According to ML-HSE06 on a learned potential's paths, Mg migration by the vacancy mechanism in Mg2SnBi in P1 (charge: 3, path: the easiest) has a migration barrier of 0.49 eV.
At the ML-r2SCAN on a learned potential's paths level, Sr migration by the vacancy mechanism in SrSiO3 in Imma (charge: 2, path: the easiest) shows a migration barrier of 3.59 eV.
According to ML-r2SCAN on a learned potential's paths, V_Tl migration in Tl2Pr2Se3O9F2 in No. 8 (ion charge: 1, path: the easiest) has a migration barrier of 0.70 eV.
At the ML-r2SCAN+rVV10 on a learned potential's paths level, V_Ge migration in GeSb4O7 in No. 164 (ion charge: 2, path: the easiest) shows a migration barrier of 1.58 eV.
At the ML-HSE06 on a learned potential's paths level, interstitial Ag (Ag_i) diffusion in AlMg2AgS4 in No. 121 (ion charge: 1, path: the easiest) shows a migration barrier of 0.21 eV.
According to ML-r2SCAN on a learned potential's paths, interstitial Mg (Mg_i) diffusion in Co4Mg in No. 14 (ion charge: 2, path: the easiest) has a migration barrier of 0.27 eV.
According to ML-r2SCAN on a learned potential's paths, V_K migration in NpTlK2O6 in No. 156 (ion charge: 2, path: the easiest) has a migration barrier of 1.02 eV.
According to ML-r2SCAN on a learned potential's paths, interstitial Os (Os_i) diffusion in Os2Ta in No. 141 (path: the easiest) has a migration barrier of 0.47 eV.
According to ML-r2SCAN on a learned potential's paths, Mn migration by the vacancy mechanism in MnRh in P4/mmm (path: the easiest) has a migration barrier of 1.25 eV.
According to ML-HSE06 on a learned potential's paths, Ca migration by the vacancy mechanism in Ca4OCl6 in P63mc (charge: 3, path: the easiest) has a migration barrier of 1.08 eV.
At the ML-r2SCAN on a learned potential's paths level, V_W migration in WTi in No. 62 (path: the easiest) shows a migration barrier of 2.22 eV.
At the ML-r2SCAN on a learned potential's paths level, interstitial In (In_i) diffusion in GaInP2 in No. 115 (ion charge: 3, path: the easiest) shows a migration barrier of 0.82 eV.
According to ML-r2SCAN on a learned potential's paths, V_S migration in InPd2S3 in No. 164 (path: the easiest) has a migration barrier of 0.93 eV.
At the ML-r2SCAN on a learned potential's paths level, interstitial Ti (Ti_i) diffusion in GaTi3 in No. 194 (path: the easiest) shows a migration barrier of 0.43 eV.
At the ML-r2SCAN on a learned potential's paths level, V_Ni migration in barium nickel tungstate (Ba2NiWO6) in No. 14 (ion charge: 2, path: the easiest) shows a migration barrier of 2.66 eV.
According to ML-r2SCAN on a learned potential's paths, interstitial Hf (Hf_i) diffusion in Ag5Hf in No. 12 (path: the easiest) has a migration barrier of 0.80 eV.